{"compound": "triclinic C12H16N2OS", "space_group": "P-1", "method": "ML-r2SCAN+rVV10", "shear modulus [GPa]": 5}